La3AlO (Pm-3m) was studied in ML-r2SCAN+rVV10, where its plasma frequency ω_p equals 3.98 eV. Sr3IrIn (Pmmn) was studied in ML-r2SCAN+rVV10, from the Fermi surface, where its average plasma frequency ω_p equals 2.63 eV. CrRuRhGa (F-43m) was studied in ML-r²SCAN, where its plasma frequency ω_p equals 1.05 eV. Y4RhSe3 (Cmmm) was studied in ML-r²SCAN, where its plasma frequency ω_p equals 2.66 eV. YMg2Si2 (P4/mmm) was studied in ML-r²SCAN, where its plasma frequency ω_p equals 4.28 eV. Zr5TaC6 (C2/m) was studied in ML-r²SCAN, where its plasma frequency ω_p equals 4.58 eV. Sr2Ni3Zn (R-3m) was studied in ML-r²SCAN, where its plasma frequency ω_p equals 3.51 eV. HfSc2Ta2Ti3As8 (R-3m) was studied in ML-r²SCAN, where its plasma frequency ω_p equals 3.40 eV.